Output of a DFT surrogate for real and hypothetical materials (not simulated directly)

[ML-r2SCAN] Hg8SnBi2 (Immm, no. 71): AU = 2.8